Compound  Space group  Case  Functional  Remark  Formation energy ΔEf with the Fermi level at the center of the bandgap [eV]
CdGaSbSe  R3m  Cd-site Li (LiCd), at the defect's most favorable μ limit  ML-r²SCAN+rVV10 with HSE06 band edges  further charges may be stable  0.37